monoclinic NbPd₆ (C2/m, #12) was studied in ML-r²SCAN, where its T_Debye equals 340 K.
Within ML-r²SCAN, triclinic MnGa₂SeS₃ (P1, #1) is found to have a T_Debye of 288 K.
BaCaMgSb2 (Cmc21) was studied in ML-r2SCAN+rVV10, where its T_Debye equals 242 K.
Within ML-r²SCAN, hexagonal Gd₁₀Hf₃Zn₂Ga₃Rh₇ (P6̄2m, #189) is found to have a T_Debye of 221 K.